{"formula": "crystalline ReC on amorphous SiO2", "xc": "ML-r2SCAN meta-GGA", "remark": "a learned potential made the glass", "unrelaxed W_sep [J m-2]": 0.61}
{"formula": "iron monostannide", "sg": "P6/mmm, no. 191", "case": "Fe–Sn exchange defect, charge: 0", "xc": "ML-r2SCAN meta-GGA", "energy cost of swapping two nearby atoms [eV]": 2.62}
{"formula": "Nd1 Sn1 Zn1", "sg": "P6₃/mmc, no. 194", "xc": "ML-r2SCAN meta-GGA", "bulk resistivity at room temperature [μΩ cm]": 37.6}
{"formula": "F6 Se1 V1", "sg": "I4/mmm, no. 139", "xc": "ML-HSE06 hybrid DFT", "estimated bandgap [eV]": 3.06}
{"formula": "Ba8EuLu3Nb4O24", "sg": "R-3m", "xc": "ML-r2SCAN+U", "hole eff. mass [m0]": 5.0}
{"formula": "fcc aluminium", "case": "dilute Sr dopant", "xc": "ML-r2SCAN meta-GGA", "E_sol relative to the pure solute element [eV]": 1.71}
{"formula": "Bi1 Cs3 Se6 Y2", "sg": "C2/m, no. 12", "xc": "ML-r2SCAN+rVV10", "CBM effective mass [m0]": 0.67}
{"formula": "Sc2 Si1", "sg": "Pmma, no. 51", "xc": "ML-r2SCAN meta-GGA", "estimated bandgap [eV]": 0.00}
{"formula": "ThRh₃(100) on top of Te(101̄0)", "xc": "ML-r2SCAN+rVV10", "remark": "this method failed a lab check", "interfacial work of separation [J m-2]": 3.15}
{"formula": "NbCr₂/H-terminated diamond(001) metal-semiconductor junction", "xc": "ML-r2SCAN with HSE06 band edges", "remark": "this method failed a lab check", "electron Schottky barrier [eV]": 4.15}
{"formula": "Mg5 Ti6 Zr1", "sg": "Cmmm, no. 65", "xc": "ML-r2SCAN meta-GGA", "unscreened plasma frequency [eV]": 1.95}
{"formula": "monolayer ZrNCl on Ir(111)", "xc": "ML-r2SCAN+rVV10 with HSE06 band edges", "remark": "this method failed a lab check", "electron Schottky barrier [eV]": 0.53}
{"formula": "CoGe(100)/SiO₂(100) (P4₁2₁2) contact", "xc": "ML-r2SCAN+rVV10 with HSE06 band edges", "remark": "this method failed a lab check", "electron Schottky barrier [eV]": 3.83}
{"formula": "P63/mmc NbSe2(0001) on I-42d AgGaSe2(110)", "xc": "ML-r2SCAN+rVV10", "remark": "this method failed a lab check", "interfacial work of separation [J m-2]": 0.24}
{"formula": "Ho", "sg": "P63/mmc", "case": "dilute Rh solute", "xc": "ML-r2SCAN meta-GGA", "E_sol relative to the pure solute element [eV]": -0.75}
{"formula": "PtGa2", "sg": "Pnma", "case": "(210) surface", "xc": "ML-r2SCAN meta-GGA", "surface energy per unit area [J m-2]": 1.02}